Within ML-r2SCAN meta-GGA, Ba2AgAl7 (Pca21) is found to have a resistivity × MFP, worst axis of 57 ×10⁻¹⁶ Ω m².
NdNi₂Si₂ (I4/mmm) was studied in ML-r2SCAN meta-GGA, where its resistivity × MFP, worst axis equals 12 ×10⁻¹⁶ Ω m².
Sr₂Ir₂ZnGa (Ibam) was studied in ML-r2SCAN meta-GGA, where its resistivity × MFP, worst axis equals 82 ×10⁻¹⁶ Ω m².
YAg₂Cu₉ (R-3m) was studied in ML-r2SCAN meta-GGA, where its resistivity × MFP, worst axis equals 15 ×10⁻¹⁶ Ω m².